| crystal | theory | remark | dens. [g/cc] |
|---|---|---|---|
| glassy HfMgOxNy (Hf:Mg = 75:25, O:N = 21:79) | ML-r²SCAN+rVV10 | a learned potential made the glass | 8.9 |
| glassy Ga30In24Se23Y23 | ML-r²SCAN+rVV10 | a learned potential made the glass | 5.7 |